Estimates for ideal, clean interfaces

1. In (101) (I4/mmm) grown on AgCuS (110) (Cmcm): surrogate r²SCAN+rVV10 (remark: this method failed a lab check: work of separation) W_sep 0.95 J/m2
2. Mg (10-11) (P6_3/mmc) grown on Tm2O2S (0001) (P-3m1): surrogate r²SCAN+rVV10 (remark: this method failed a lab check: work of separation) W_sep 1.44 J/m2
3. film of Pt3Sn (111) on B-terminated aluminium diboride-structured MgB2 (0001): surrogate r²SCAN+rVV10 (remark: this method has passed no lab check, and failed one on pairs that react) W_sep 3.42 J/m2
4. Ta5B6 (010) (Cmmm) grown on ThN (100) (Fm-3m): surrogate r²SCAN+rVV10 W_sep 3.1 J/m2
5. Hf5Al3N (0001) (P6_3/mcm) grown on ZrTe5 (010) (Cmcm): surrogate r²SCAN+rVV10 W_sep 1.67 J/m2
6. Sr2B2O5 (001) (P2_1/c) grown on GaSb (110) (F-43m): surrogate r²SCAN+rVV10 W_sep 0.42 J/m2
7. LaZn (110) (Pm-3m) grown on Cu2WS4 (001) (I-42m): surrogate r²SCAN+rVV10 (remark: this method failed a lab check: work of separation) W_sep 1.15 J/m2
8. Fe3Al2Si4 (001) (Cmcm) grown on Mg2NF (101) (I4_1/amd): surrogate r²SCAN+rVV10 (remark: this method failed a lab check: work of separation) W_sep 1.47 J/m2